At the ML-DFT-r2SCAN level, a-ZrO2 covered by Tc3Pt, interfacial oxygen 7 nm⁻² (remark: a learned potential made the glass; this method failed a lab check) shows a WF_eff of 5.23 eV. At the ML-DFT-r2SCAN level, Ba3Re on amorphous Al2O3 (remark: a learned potential made the glass; this method failed a lab check) shows a WF_eff of 3.23 eV. According to ML-DFT-r2SCAN, Zn3Ba on amorphous HfSiO4 (remark: a learned potential made the glass; this method failed a lab check) has a WF_eff of 3.62 eV. At the ML-DFT-r2SCAN level, Al3Ta on amorphous SiO2 (remark: a learned potential made the glass; this method failed a lab check) shows a WF_eff of 3.98 eV. According to ML-DFT-r2SCAN, a-HfSiO4 covered by V3Ba (remark: a learned potential made the glass; this method failed a lab check) has a WF_eff of 3.63 eV. According to ML-DFT-r2SCAN, crystalline Zr3NbC4 on amorphous Al2O3 (remark: a learned potential made the glass; this method failed a lab check) has a WF_eff of 4.09 eV. According to ML-DFT-r2SCAN, a-Al2O3 covered by crystalline Ag3Ni, interfacial oxygen 2 nm⁻² (remark: a learned potential made the glass; this method failed a lab check) has a WF_eff of 5.23 eV. At the ML-DFT-r2SCAN level, crystalline TiZrN2 on amorphous Al2O3 (remark: a learned potential made the glass; this method failed a lab check) shows a WF_eff of 3.21 eV. At the ML-DFT-r2SCAN level, a-ZrO2 covered by Ca3Pb (remark: a learned potential made the glass; this method failed a lab check) shows a WF_eff of 3.51 eV. According to ML-DFT-r2SCAN, Mn3Ca on amorphous Al2O3 (remark: a learned potential made the glass; this method failed a lab check) has a WF_eff of 3.28 eV. According to ML-DFT-r2SCAN, AgMn on amorphous SiO2 (remark: a learned potential made the glass; this method failed a lab check) has a WF_eff of 3.95 eV. According to ML-DFT-r2SCAN, a-SiO2 covered by Ca3Ir (remark: a learned potential made the glass; this method failed a lab check) has a WF_eff of 2.98 eV.